Zr3TiO8 [I-42m], Nb on Zr's site by ML-HSE06 (remark: further charges may be stable) -> (+/0) CTL above the VBM 3.87 eV
HfOSe [P4/nmm], Nb substitutional on Hf (Nb(Hf)) by ML-r2SCAN with HSE06 band edges (remark: further charges may be stable) -> (+/0) CTL above the VBM 0.81 eV
bismuth triselenide [Pnma], Sb substitutional on Se (Sb(Se)) by ML-DD-RSH-CAM (remark: further charges may be stable) -> (+/0) CTL above the VBM 0.76 eV
Sr2Bi2O7 [Imma], interstitial Li by ML-r2SCAN with HSE06 band edges (remark: further charges may be stable) -> (+/0) CTL above the VBM 1.64 eV
CuHg2InS4 [Pmn21], Er on Cu's site by ML-HSE06 (remark: further charges may be stable; 4f levels left out) -> (+/0) CTL above the VBM 0.75 eV
hexagonal Cu2CdSnS2Se2 [P6_1], Ho on the Sn site by ML-r2SCAN+rVV10 with HSE06 band edges (remark: further charges may be stable; 4f levels left out) -> (+/0) CTL above the VBM 0.06 eV
Sr2CdBiSb [Cmc2_1], Cd-on-Bi antisite (Cd(Bi)) by ML-HSE06 (remark: further charges may be stable) -> (+/0) CTL above the VBM 0.34 eV
HfSi4Se3S4 [Pmn2_1], Se-on-S antisite (Se(S)) by ML-r2SCAN+rVV10 with HSE06 band edges (remark: further charges may be stable) -> (+/0) CTL above the VBM 0.02 eV
BiI3 [R-3], Sb on Bi's site by ML-HSE06 (remark: further charges may be stable) -> (+/0) CTL above the VBM 0.50 eV
Ca2Si5N8 [Cc], Ca vacancy by ML-DD-RSH-CAM (remark: further charges may be stable) -> (+/0) CTL above the VBM 0.89 eV
CdAlAsSe [R3m], missing Al atom (v(Al)) by ML-HSE06 (remark: further charges may be stable) -> (+/0) CTL above the VBM 0.87 eV
yttrium molybdate [Pba2], Ti substitutional on Mo (Ti(Mo)) by ML-r2SCAN with HSE06 band edges (remark: further charges may be stable) -> (+/0) CTL above the VBM 1.83 eV
Sb2Te2S [R-3m], H in an interstitial position (H(i)) by ML-r2SCAN+rVV10 with HSE06 band edges (remark: further charges may be stable) -> (+/0) CTL above the VBM 0.40 eV
BaW2TeO9 [P2_1], H in an interstitial position (H(i)) by ML-r2SCAN with HSE06 band edges (remark: further charges may be stable) -> (+/0) CTL above the VBM 3.49 eV
CaSi4O9 [P-6c2], Si self-interstitial (Si(i)) by ML-r2SCAN with HSE06 band edges (remark: further charges may be stable) -> (+/0) CTL above the VBM 4.60 eV
Zr2Ru3SbAs [I-4], missing As atom (v(As)) by ML-HSE06 (remark: further charges may be stable) -> (+/0) CTL above the VBM 0.51 eV